Approximate values from a learned model for real and hypothetical materials (not simulated directly).

NaY3As2S8 (P1) by ML-r²SCAN+rVV10 → elastic constant C13 26 GPa
Mg3ZrZn2Fe2Pt12 (Amm2) by ML-r2SCAN → elastic constant C13 144 GPa
NiB8 (Pm) by ML-r2SCAN → elastic constant C13 109 GPa
Mg2CrPd5B2 (P4/mbm) by ML-r2SCAN → elastic constant C13 114 GPa